Surrogate-model predictions

Diffusing Ag interstitials, q = 0 in Hf0.5Zr0.5O2 in hafnia's polar orthorhombic form, with Hf and Zr in alternate (001) planes was studied in surrogate r2SCAN, where its rate-limiting migration barrier equals 1.16 eV.
Within ML-HSE06, a H_i interstitial beside substitutional Ga on the C sublattice in 4H-SiC is found to have a binding energy (positive if they attract) (Ga_C(+1) + H_i(+1) → Ga_C–H_i(+2)) of 0.45 eV.
F atom at an interstitial site carrying total charge +1 in GaP (F-43m) (zinc-blende) was studied in ML-predicted HSE06, where its kinetic barrier to long-range diffusion equals 1.76 eV.
Within surrogate HSE06, Al on Hf's site next to As on O's site in o-HfO2 (Pca21) (remark: shallow levels aren't counted) is found to have a ε(+6/+4) referenced to the valence band edge of 1.07 eV.
A nearest-neighbor pair of Na on the Al site and a Ga_Al substitution in α-Al2O3 was studied in ML-estimated HSE06, where its binding energy (positive if they attract) (Ga_Al(0) + Na_Al(+2) → Ga_Al–Na_Al(+2)) equals 0.04 eV.
The first-neighbour pair formed by a single W atom replacing Zr and Ge on the Zr sublattice in monoclinic ZrO2 was studied in ML-predicted HSE06, where its complex binding energy for total charge -3 equals -0.25 eV.
One Sr atom in place of a host Sc atom in the first coordination shell of La occupying one Sc site in bixbyite Sc2O3 was studied in estimated HSE06 (remark: shallow levels aren't counted), where its +1/0 level relative to the VBM equals 0.71 eV.
Within ML-estimated HSE06, Ta on Si's site next to Zr on Si's site in Si2N2O (Cmc21) is found to have a Fermi-level-dependent binding energy at mid-gap of 0.32 eV.
Within ML-HSE06, I on N's site next to a vacancy of Al in w-AlN (remark: shallow levels aren't counted) is found to have a transition level above valence band (-1/-2) of 5.18 eV.
Within ML-predicted HSE06, interstitial Ta diffusion in LaAlO3 (R-3c) (rhombohedral, charge +5) is found to have an energy barrier for diffusion (excluding formation) of 3.4 eV.
The nearest-neighbour configuration of Ag occupying one Si site and one Na atom in an interstitial position in diamond cubic Si (Fd-3m) was studied in ML-HSE06 (remark: shallow levels aren't counted), where its transition level above valence band (+1/0) equals 0.37 eV.
One Sn atom in place of a host In atom as a nearest neighbour of a single Ti atom replacing In in zinc-blende InP was studied in ML-HSE06 (remark: shallow levels aren't counted), where its transition level for +2/+1 relative to the VBM equals 0.77 eV.